Surrogate-model predictions

Crystal; Space group; System; Theory; Result
monoclinic HfO2; -; C on O's site next to W on Hf's site; ML-predicted HSE06; pair binding energy for a Fermi level at the host's own trapped hole's level -2.31 eV
hexagonal GaN; -; substitutional Ta on the Ga sublattice next to interstitial N; ML-estimated HSE06; energy released by the reaction Ta_Ga(+2) + N_i(0) → Ta_Ga–N_i(+2) 0.75 eV
4H-SiC; P63mc; C vacancy next to a Li atom at an interstitial site; estimated HSE06; fixed-charge binding energy for v_C(-2) + Li_i(+1) → v_C–Li_i(-1) 2.96 eV
silicon; -; nearest-neighbour pair of Cu at an interstitial site and the Bi_Si substitutional defect; estimated HSE06; complex binding energy, Bi_Si(+1) + Cu_i(0) → Bi_Si–Cu_i(+1) 0.02 eV